formula & space group & case & method & remark & result \\
\hline
Al(100) deposited on KAgO(101) & - & - & ML-r²SCAN+rVV10 with HSE06 band edges & this method failed a lab check & φ_Bn 0.8 eV \\
amorphous Si–P–Se (13 at.% Si, 21 at.% P and 66 at.% Se) & - & - & ML-HSE & a learned potential made the glass & predicted energy gap excluding band tails 2.5 eV \\
amorphous Ge–Si–Te–S (17 at.% Ge, 9 at.% Si, 7 at.% Te and 67 at.% S) & - & - & ML-r²SCAN with HSE06's shift & a learned potential made the glass; this method failed a lab check & predicted Tauc gap 2.0 eV \\
amorphous Si–Te–Se (32 at.% Si, 61 at.% Te and 7 at.% Se) & - & - & ML-r²SCAN+rVV10 & a learned potential made the glass & formation energy E_f 0.0 eV per atom \\
NaVO2F2 & P21 & F vacancy & ML-HSE & further charges may be stable & donor level (+/0) above E_v 2.3 eV \\
CrSbSe₂ & P2₁/m & neutral Se vacancy, Se-rich & ML-r²SCAN+rVV10 & - & formation enthalpy 2.2 eV \\
YSb₃S₆ & R3̄m & Sb-on-S antisite defect, in the growth that favours it most & ML-r²SCAN+rVV10 with HSE06 band edges & further charges may be stable & formation energy with the Fermi level at midgap 1.0 eV \\
amorphous La₀.₄₂Zr₀.₃₄Sr₀.₂₄Ox & - & - & ML-r²SCAN+rVV10 & a learned potential made the glass & Young's modulus (Y) 84 GPa \\
barium scandium indium oxide (BaSc₂In₂O) & P4/mmm & - & ML-r²SCAN & - & bulk modulus B_0 60 GPa \\
calcium beryllium antimonide (CaBe₂Sb₂) & Pnnm & - & ML-r²SCAN and r²SCAN+rVV10 & - & clamped-ion dielectric permittivity ε(∞) 11 \\
Ba2Ge3Bi4Pt6 & C2/m & (001) surface & ML-r²SCAN & - & vacuum work function 3.1 eV \\
sodium hydride (Na₂H) & P3̄m1 & - & ML-r²SCAN & - & predicted VBM–CBM gap 0.0 eV \\
amorphous Ti–Mo–Ca–W (52 at.% Ti, 23 at.% Mo, 18 at.% Ca and 7 at.% W) & - & - & ML-r²SCAN & a learned potential made the glass; the modulus is about 15% above a fully relaxed glass's & Young's modulus (Y) 61 GPa \\
amorphous Ti₀.₄₅Hf₀.₃₈Lu₀.₁₇Ox & - & - & ML-r²SCAN+rVV10 & a learned potential made the glass & formation energy E_f -3.6 eV per atom \\
MoPd₄Pt intermetallic & P2/m & - & ML-GGA-PBEsol & - & electrical resistivity at 300 K 17 uOhm cm \\
AlN(101̄0)/V₂MoO₈(100) interface & - & - & ML-r²SCAN+rVV10 with HSE06 band edges & - & valence band offset of AlN with respect to V₂MoO₈ 0.3 eV \\
Hg₃Mg₃SrK₁₂Te₆Se₂ (0001) surface & R3̄m & - & ML-r²SCAN+rVV10 & - & E_vac − E_VBM 3.0 eV \\
LaScO3/Ba0.5Sr0.5TiO3 on SrTiO3(001) & - & - & an ML model of a dielectric-dependent hybrid with spin–orbit coupling & this method failed a lab check & conduction band offset of Ba₀.₅Sr₀.₅TiO₃ with respect to LaScO₃ -2.7 eV \\
Mn in Ag at 500 K & - & - & ML-r²SCAN & - & segregation free energy at grain boundaries (ΔF_seg) 0.0 eV \\
scheelite-type LiYF₄(101)/Cu(001) interface & - & - & ML-r²SCAN+rVV10 with HSE06 band edges & - & φ_Bn 4.0 eV \\
NbOsSe₄ bilayer & - & - & ML-r²SCAN+rVV10 & this method failed a lab check & work of separation 0.37 J m-2 \\
zirconium nickel boride (ZrNiB₄) & Pmm2 & - & ML-r²SCAN & - & ħω_p 3.2 eV \\
Au₄CuAl₃Ti₆La & Amm2 & - & ML-r²SCAN & - & ħω_p 1.9 eV \\
Fm-3m MgO(100) on P63/mmc CuScO2(11-20), fit 2 & - & - & ML-r²SCAN+rVV10 & this method failed a lab check & work of separation 1.0 J m-2 \\
ordered Fe₃Te₁.₅Se₁.₅As (145̄0) surface & R3 & - & ML-GGA-PBEsol & - & surface formation energy 0.7 J m-2 \\
La2Cu4GeP3 & P4mm & - & ML-r²SCAN & - & bulk modulus B_0 106 GPa \\
La2Sb2Cl & C2/c & (100) surface & ML-r²SCAN & - & surface formation energy 0.5 J m-2 \\
Mn₂Co₃Pd₇ intermetallic & P3̄m1 & - & ML-r²SCAN & - & G-modulus 63 GPa \\
Ra₃B₆O₁₁F₂ & P2₁ & neutral B vacancy, B-rich & ML-r²SCAN & - & formation enthalpy 9.1 eV \\
Ni₃AsSe₄ & I4̄2m & As–Ni antisite pair, charge: 0 & ML-r²SCAN & - & E_f (close antisite pair) 1.7 eV \\
RhGe₃Ga₂ & Pmc2₁ & - & ML-r²SCAN & - & predicted VBM–CBM gap 0.0 eV \\
Hf₅P₂Te₄ bilayer & - & - & ML-r²SCAN+rVV10 & this method failed a lab check & work of separation 0.38 J m-2 \\